crystal; functional; remark; work of adhesion (capped at twice the metal surface energy) [J/m²]
AlF3 (11−20) (rhombohedral trifluoride structure)/Cu3Au (111) interface; ML-r²SCAN+rVV10; this method failed a lab check; 0.281
KCl (001) (rock salt structure)/Pt (111) interface; ML-r²SCAN+rVV10; this method failed a lab check; 0.50
CaO (001) (rock salt structure)/La (001) interface; ML-r²SCAN+rVV10; this method failed a lab check; 0.86
Li(110) on SrVO3(110) (cubic perovskite structure); ML-r²SCAN+rVV10; this method failed a lab check; 1.15
Hf(0001) on PdSi(111) (MnP structure); ML-r²SCAN+rVV10; this method failed a lab check; 3.97
SiO2 (110) (rutile structure)/Re (0001) interface; ML-r²SCAN+rVV10; this method failed a lab check; 1.27
LaB6 (111) (calcium hexaboride structure)/TiN (001) interface; ML-r²SCAN+rVV10; this method failed a lab check; 1.31
LaAlO3 (10−14) (rhombohedral perovskite structure)/Al (001) interface; ML-r²SCAN+rVV10; this method failed a lab check; 1.26
NiAl(110) on TiSi2(001) (C54 structure); ML-r²SCAN+rVV10; this method failed a lab check; 3.32
Ti-terminated Ti3AlC2 (0001) (312 MAX structure)/RuAl (110) interface; ML-r²SCAN+rVV10; this method failed a lab check; 5.0
Al3Sc(111) on NbN(110) (rock salt structure); ML-r²SCAN+rVV10; this method failed a lab check; 2.84
B-terminated AlB2 (10−14) (aluminium diboride structure)/Pt (111) interface; ML-r²SCAN+rVV10; this method failed a lab check; 4.11
Li(110) on YF3(010) (β-YF3 structure); ML-r²SCAN+rVV10; this method failed a lab check; 0.495
TiO2 (100) (rutile structure)/Ti (0001) interface; ML-r²SCAN+rVV10; this method failed a lab check; 3.15
CoO-terminated PtCoO2 (01−11) (delafossite structure)/Re (0001) interface; ML-r²SCAN+rVV10; this method failed a lab check; 3.26
YVO4 (110) (zircon structure)/CoAl (110) interface; ML-r²SCAN+rVV10; this method failed a lab check; 1.03
TiC (110) (rock salt structure)/Nb (110) interface; ML-r²SCAN+rVV10; this method failed a lab check; 5.2
SiO2 (001) (α-cristobalite structure)/Cu (111) interface; ML-r²SCAN+rVV10; this method failed a lab check; 1.62
BaO-terminated BaZrO3 (001) (cubic perovskite structure)/Re (0001) interface; ML-r²SCAN+rVV10; this method failed a lab check; 0.85
VB (111) (CrB structure)/NiAl (110) interface; ML-r²SCAN+rVV10; this method failed a lab check; 3.91
Al3Sc(111) on YF3(010) (β-YF3 structure); ML-r²SCAN+rVV10; this method failed a lab check; 0.430
TeO2 (101) (paratellurite structure)/Mo (110) interface; ML-r²SCAN+rVV10; this method failed a lab check; 2.13
Sb(0001) on BaO-ended BaSnO3(001) (cubic perovskite structure); ML-r²SCAN+rVV10; this method failed a lab check; 0.365
NiSi (111) (MnP structure)/Rh (001) interface; ML-r²SCAN+rVV10; this method failed a lab check; 4.93
CuAu(101) on VC(001) (rock salt structure); ML-r²SCAN+rVV10; this method failed a lab check; 2.04
Ni(111) on B-ended TiB2(0001) (aluminium diboride structure); ML-r²SCAN+rVV10; this method failed a lab check; 5.2
MoSi2 (101) (molybdenum disilicide structure)/Pt (001) interface; ML-r²SCAN+rVV10; this method failed a lab check; 4.86
Al2SiO5 (101) (andalusite structure)/Pb (111) interface; ML-r²SCAN+rVV10; this method failed a lab check; 0.356
Li3PO4 (010) (lithiophosphate structure)/Ag (111) interface; ML-r²SCAN+rVV10; this method failed a lab check; 0.480
In2O3 (01−12) (corundum structure)/Mo (110) interface; ML-r²SCAN+rVV10; this method failed a lab check; 2.99
LiF (001) (rock salt structure)/CuZn (110) interface; ML-r²SCAN+rVV10; this method failed a lab check; 0.323
LiTaO3 (11−20) (lithium niobate structure)/RuAl (110) interface; ML-r²SCAN+rVV10; this method failed a lab check; 1.60